To the reader: each result here is what a machine-learned model estimates the named functional would give, not a calculation or measurement. Some random noise has been added.

The segregation energy (negative when the best interface site is more stable than a site inside the semiconductor) obtained with ML-r2SCAN meta-GGA for Bi substituting for Si at the interface of YRh₅ on Si(110) (remark: an idealized interface) is about -1.3 eV.
Checked the ML-r2SCAN meta-GGA solute segregation energy (energy with the dopant at its preferred interface site less that with it in the semiconductor) for one Pd atom in an interstitial position at the interface between amorphous Al₀.₆Nd₀.₄O₁.₅ and Si(001) (remark: an idealized interface; a learned potential made the glass) and got -0.5 eV.
In ML-r2SCAN meta-GGA, the segregation energy (minimum dopant energy over interface sites minus its energy within the semiconductor) associated with an interface between amorphous Al₂Mg₂O₅ and Si(001) containing a single Zn atom replacing Si (remark: an idealized interface; a learned potential made the glass) is -0.2 eV.
At the ML-r2SCAN meta-GGA level, the segregation energy per dopant atom for an extra Li atom between lattice sites at the interface between Sc₃RuC₄ and Si(110) (remark: an idealized interface) is -0.7 eV.
What does ML-r2SCAN meta-GGA give for the bulk-to-interface segregation energy of a single Ge atom replacing Si at the interface of amorphous Zr₀.₉Al₀.₁O₁.₉₅ on Si(001) (remark: an idealized interface; a learned potential made the glass)? -0.3 eV.
If you need the segregation energy per dopant atom for TaNi₂Ga on Ge(001) with the Sn-on-Ge substitution at the interface (remark: an idealized interface), ML-r2SCAN meta-GGA gives about 0.1 eV.
Going by ML-r2SCAN meta-GGA, the segregation energy (final minus initial energy as the dopant leaves the semiconductor interior for the best interface site) for an interface between CoSi and Ge(111) containing an extra Cl atom between lattice sites (remark: an idealized interface) should be -2.4 eV.
For substitutional Bi on the Ge site at the Pd₅In₃/Ge(001) interface (remark: an idealized interface), the best-site segregation energy (interface minus semiconductor interior) at the ML-r2SCAN meta-GGA level of theory is -1.67 eV.
Evaluating the segregation energy (negative when the best interface site is more stable than a site inside the semiconductor) for Sb at a site normally held by Ge located at the Ge(001)/amorphous Al₀.₈Y₀.₂O₁.₅ boundary (remark: an idealized interface; a learned potential made the glass) with ML-r2SCAN meta-GGA gives -0.1 eV.
If you need the interfacial dopant segregation energy for a substitutional P atom at the interface between NbC (rock salt) and SiGe(110) (remark: an idealized interface), ML-r2SCAN meta-GGA gives -1.9 eV.
